All results below come from a machine-learned surrogate that estimates what the named method would give; none is a calculation or measurement. Some random noise has been added.

Within the ML-r2SCAN approximation, the interfacial dopant segregation energy for Al at an interstitial site located at the Si(111)/VGe2 boundary (remark: an idealized interface) takes the value -2.91 eV.
In the ML-r2SCAN description of an interstitial Ru atom at the SiGe(001) face beneath a layer of ZrSi2 (remark: an idealized interface), the segregation energy (negative when the best interface site is more stable than a site inside the semiconductor) is -3.46 eV.
ML-r2SCAN | an interface between LaSn3 and Si(110) containing interstitial Ag (remark: an idealized interface) | segregation energy (energy change on moving the dopant from inside the semiconductor to its most stable interface site) | -3.42 eV
Q: What is the ML-r2SCAN segregation energy per dopant atom for BaGe on Si(111) with substitutional In at the interface (remark: an idealized interface)? A: about -1.4 eV.
The predicted segregation energy (final minus initial energy as the dopant leaves the semiconductor interior for the best interface site) for the Li/Ge(110) heterointerface hosting a substitutional Si atom (remark: an idealized interface), using ML-r2SCAN, is about -0.08 eV.
The segregation energy for Sb on the Ge sublattice at the Ge(111) face beneath a layer of Zr5Ge3 (remark: an idealized interface), according to ML-r2SCAN, is about -0.6 eV.
ML-r2SCAN segregation energy for substitutional P placed at the Sr5Si3-on-SiGe(001) interface (remark: an idealized interface): -1.8 eV.
Turning to the Zr interstitial at the SiGe(001) face beneath a layer of Yb (fcc) (remark: an idealized interface), the ML-r2SCAN best-site segregation energy (interface minus semiconductor interior) amounts to -1.4 eV.
In the case of substitutional B on the Si site at the boundary between Si(111) and a film of LaRh3 (remark: an idealized interface), the interface segregation energy from ML-r2SCAN is -0.6 eV.
The ML-r2SCAN segregation energy per dopant atom for a single Cl interstitial at the interface that Si(111) forms with Zr5Ge3 (remark: an idealized interface) is -4.4 eV.
Note on substitutional S sitting between the CoAl (CsCl type) film and the Si(001) surface (remark: an idealized interface): segregation energy (energy change on moving the dopant from inside the semiconductor to its most stable interface site) with ML-r2SCAN is about -1.50 eV.
Estimated dopant segregation energy (best interface site relative to the semiconductor interior, negative if the interface is preferred) for one N atom in an interstitial position placed at the VGe2-on-SiGe(110) interface (remark: an idealized interface) (ML-r2SCAN): about -1.8 eV.
The interfacial segregation energy that ML-r2SCAN assigns to Ru at an interstitial site at the plane of contact between Au and SiGe(110) (remark: an idealized interface) is -1.3 eV.
Method: ML-r2SCAN; property: interfacial segregation energy; structure: an extra Zr atom between lattice sites at the amorphous TiZrO4/Ge(001) interface (remark: an idealized interface; a learned potential made the glass); value: -4.3 eV.
Entry for Ag at an interstitial site where IrSi meets Si(110) (remark: an idealized interface): ML-r2SCAN segregation energy = -1.7 eV.
Note on CoSi on Si(111) with Cu at an interstitial site at the interface (remark: an idealized interface): segregation energy (minimum dopant energy over interface sites minus its energy within the semiconductor) with ML-r2SCAN is about -1.2 eV.
